Predictions of a model fitted to DFT for real and hypothetical materials:

## B₄MgS₇ [Cmcm, #63]
ML-r2SCAN shifted to the HSE06 gap results
predicted absorption threshold measured from the band-gap energy: 0.632 eV

## hafnium zirconium titanium oxide (HfZr₂TiO) [P4/mmm, #123]
ML-r2SCAN results
imaginary part of the interband dielectric function at 2 eV: 24.4

## yttrium titanium silicide (YTi₄Si₂) [P1, #1]
ML-r2SCAN results
elastic modulus c11: 187 GPa

## MgPdSi [P21/c], (010) surface
ML-r2SCAN results
mean in-plane tensile surface stress: 1.03 N/m

## Bi₂KO₆Sb [R3, #146]
ML-r2SCAN shifted to the HSE06 gap results
RI at 589 nm: 2.22

## yttrium tungsten nitride (YWN₃) [C2/c, #15]
ML-DD-r2SCANH with spin-orbit coupling results
lowest direct band-to-band transition energy minus band gap in DD-r2SCANH: 0.167 eV

## Y24Cu7MoO48 [P1]
ML-r2SCAN+U shifted to the HSE06 gap results
ideal PCE at 0.5 μm absorber thickness (direct transitions only): 24.0 %

## magnesium barium hafnium oxide (MgBaHfO₄) [Imma, #74]
ML-r2SCAN results
B/G ratio: 2.16

## S₅Sr₆Te [C2/m, #12]
ML-r2SCAN+rVV10 results
m*_DOS (electrons): 0.94 mₑ

## copper lead fluoride (CuPbF₆) [R3̄, #148]
ML-HSE06 results
α_el: 9.9 Å³ per formula unit

## intermetallic SrZn₂Ag₃ [P4/mmm, #123]
ML-r2SCAN results
rms Fermi velocity ⟨v_F²⟩^(1/2): 8.8 ×10⁵ m/s

## GeN₄Zr₂ [Cmce, #64]
ML-r2SCAN results
cohesive energy per atom: 6.08 eV/atom

## zirconium rhenium oxide (Zr₇ReO₁₆) [P1, #1]
ML-DD-r2SCANH with spin-orbit coupling results
lowest direct band-to-band transition energy minus band gap in DD-r2SCANH: 0.043 eV

## yttrium platinum phosphide (YPt₃P) [I4mm, #107]
ML-r2SCAN results
ħω_p,min: 3.88 eV

## Co2TiGa [I4/mmm]
ML-r2SCAN results
remark: probably metallic, and in good metals electrons carry most of the heat
κ_min: 1.43 W/m-K

## RbSmS2 [P63/mmc]
ML-HSE06 results
remark: 4f levels left out
predicted smallest direct gap: 3.72 eV

## sodium tetrabromogallate [P2₁/c, #14]
ML-r2SCAN+rVV10 results
speed of sound (transverse waves): 1.29 km/s

## FeMn₂O₂₄P₆Sn₃ [P1, #1]
ML-r2SCAN+U results
mean acoustic wave velocity: 3.87 km/s

## a-Fe-Al-Hf (19 at.% Al and 17 at.% Hf, balance Fe)
ML-r2SCAN results
remark: a learned potential made the glass
mean bond length ⟨d⟩: 2.703 Å

## Ca6Zn5Ga [Cmmm]
ML-r2SCAN results
mean ε2 over 800–2500 nm (interband only, no Drude term): 19.6

## gallium tantalate [P31m, #157]
ML-r2SCAN results
highest polar longitudinal optical phonon frequency: 921 1/cm

## Tl2UO2Cl4 [P3]
ML-r2SCAN+rVV10 shifted to the HSE06 gap results
photon energy at which the direct absorption coefficient reaches 1 μm⁻¹: 3.47 eV

## GeS₁₇Ta₉V₉ [P3̄m1, #164]
ML-r2SCAN results
magnitude of the spin polarisation P at the Fermi energy: 0.7 %

## C32H30N2In8 [P1]
ML-r2SCAN+rVV10 results
spacing of the two lowest CBs: 0.26 eV